{"formula": "copper titanium oxide (CuTiO3)", "sg": "Cc, no. 9", "xc": "ML-r²SCAN+U+rVV10", "effective mass of electrons [m₀]": 5}
{"formula": "W3Te4Se2", "sg": "P3m1", "xc": "ML-r²SCAN+rVV10", "hole mass [m₀]": 0.8}
{"formula": "AgBeCdInTe4", "sg": "I-4, no. 82", "xc": "ML-DFT (r2SCAN)", "estimated bandgap [eV]": 1.3}
{"formula": "intermetallic ZrTaAl", "sg": "I4/mmm, no. 139", "xc": "ML-DFT (r2SCAN)", "Drude plasma frequency [eV]": 4.3}
{"formula": "Sr3Ga2O6", "sg": "P2/m", "xc": "ML-DFT (r2SCAN)", "shear modulus G [GPa]": 40}
{"formula": "Fe2O(NO3)4", "sg": "C2, no. 5", "case": "N_Fe + Fe_N antisite pair, charge: 0", "xc": "ML-DFT (r2SCAN)", "swap energy ΔE_swap for two nearby atoms [eV]": 3.2}
{"formula": "NiTe2O6", "sg": "P-31m, no. 162", "case": "(0001) surface plane, from the bulk band edges", "xc": "ML-DFT (r2SCAN)", "ionization potential (IP) [eV]": 5.9}
{"formula": "copper iron oxide (CuFe3O6)", "sg": "R3, no. 146", "xc": "ML-DFT (r2SCAN)", "bulk modulus B [GPa]": 210}